Surrogate-model predictions

1. α-SnO (P4/nmm), interstitial K next to interstitial Sn: estimated HSE (remark: shallow levels aren't counted) (3+/1+) level's depth below the conduction band minimum 0.31 eV
2. Si2N2O (Cmc21), Pt migration by the interstitial mechanism, orthorhombic, charge +2: estimated HSE migration barrier 0.93 eV
3. zincite (ZnO), substitutional Nb on the Zn site next to substitutional Sn on the Zn site: surrogate HSE binding energy of the complex for neutral defects (positive = bound) 0.28 eV
4. 2H-WS$_{2}$ (P6$_{3}$/mmc, hexagonal), substitutional Na on the W site next to a W-site vacancy: estimated HSE (remark: shallow levels aren't counted) (2-/3-) level relative to the valence band maximum 1.22 eV
5. SiC (F$\bar{4}$3m, cubic), vacancy-assisted diffusion of substitutional La on Si sites, 3C, triply positive: ML-predicted r²SCAN migration barrier 5.98 eV
6. monoclinic HfO2 (P21/c), W on Hf's site next to interstitial Co: estimated HSE binding energy of the complex for E$_{F}$ at midgap (positive = bound) 0.1 eV
7. GeO$_{2}$ (P4$_{2}$/mnm, tetragonal), Mn$_\text{i}$ diffusion, rutile, triply positive: estimated r²SCAN migration barrier 0.92 eV
8. beta-Ga2O3 (C2/m), Mo on Ga's site next to interstitial Cu: surrogate HSE binding energy of the complex for (Mo$_\text{Ga}$-Cu$_\text{i}$)$^{4+}$ formed from Mo$_\text{Ga}^{2+}$ + Cu$_\text{i}^{2+}$ (positive = bound) -1.16 eV
9. diamond cubic Si (Fd-3m), interstitial Co next to interstitial H: estimated HSE (remark: shallow levels aren't counted) (2+/0) level relative to the valence band maximum 0.06 eV
10. CuAu-I ordered GaInAs$_{2}$, substitutional Al on the Ga site next to substitutional Li on the In site, alloy in an ordered configuration: surrogate HSE binding energy of the complex for (Al$_\text{Ga}$-Li$_\text{In}$)$^{0}$ formed from Al$_\text{Ga}^{0}$ + Li$_\text{In}^{0}$ (positive = bound) 0.03 eV
11. wurtzite GaN, substitutional P on the N site next to an interstitial Fe atom: ML-estimated HSE (remark: shallow levels aren't counted) (2+/1+) level relative to the valence band maximum 1.14 eV
12. ZrO2 (P21/c), N migration by the interstitial mechanism, monoclinic, charge +1: ML-estimated HSE migration barrier 2.44 eV
13. Ge (Fd$\bar{3}$m, cubic), vacancy-assisted diffusion of substitutional Au on Ge sites, diamond-cubic, singly positive: estimated HSE migration barrier 0.95 eV
14. rhombohedral perovskite AlLaO$_{3}$, substitutional Ag on the Al site next to substitutional As on the O site: ML-HSE binding energy of the complex for (Ag$_\text{Al}$-As$_\text{O}$)$^{1-}$ formed from Ag$_\text{Al}^{2-}$ + As$_\text{O}^{1+}$ (positive = bound) 1.05 eV
15. beta-Si$_{3}$N$_{4}$ (P6$_{3}$/m, hexagonal), substitutional C on the N site next to substitutional C on the Si site: estimated HSE binding energy of the complex for (C$_\text{N}$-C$_\text{Si}$)$^{3-}$ formed from C$_\text{N}^{1-}$ + C$_\text{Si}^{2-}$ (positive = bound) 0.03 eV
16. low quartz (SiO$_{2}$), substitutional C on the Si site next to substitutional Sc on the Si site: surrogate HSE (remark: shallow levels aren't counted) acceptor ionization energy (0/1-) 2.13 eV
17. rutile SnO$_{2}$, substitutional Te on the O site next to an interstitial H atom: ML-HSE binding energy of the complex for (Te$_\text{O}$-H$_\text{i}$)$^{3+}$ formed from Te$_\text{O}^{2+}$ + H$_\text{i}^{1+}$ (positive = bound) -0.36 eV
18. ZnGaInO$_{4}$ (P2/m, monoclinic), Zn-site vacancy next to an interstitial Cr atom, alloy in an ordered configuration: estimated HSE (remark: shallow levels aren't counted) (1+/0) level relative to the valence band maximum 2.3 eV
19. YF$_{3}$ (Pnma, orthorhombic), Ca$_\text{i}$ diffusion, orthorhombic, doubly positive: ML-predicted HSE migration barrier 1.74 eV
20. BAs (F-43m), Cu migration by the vacancy mechanism, zinc-blende, on B's site, paired with a vacancy of B, charge -1: estimated r²SCAN migration barrier 3.46 eV
21. ZrHfO$_{4}$ (Pc, monoclinic), substitutional Sc on the Zr site next to substitutional Ti on the Hf site, alloy in an ordered configuration: ML-HSE (remark: shallow levels aren't counted) (1-/2-) level relative to the valence band maximum 3.89 eV
22. In$_{2}$O$_{3}$ (Ia$\bar{3}$, cubic), Ti$_\text{i}$ diffusion, bixbyite, doubly positive: ML-predicted HSE migration barrier 1.6 eV
23. tetragonal TiSrO$_{3}$ (I4/mcm, tetragonal), substitutional As on the Sr site next to substitutional Mn on the Ti site: ML-estimated HSE (remark: shallow levels aren't counted) (2+/1+) level relative to the valence band maximum 1.44 eV
24. CdTe (F$\bar{4}$3m, cubic), Se$_\text{i}$ diffusion, zinc-blende, doubly positive: ML-estimated r²SCAN migration barrier 0.93 eV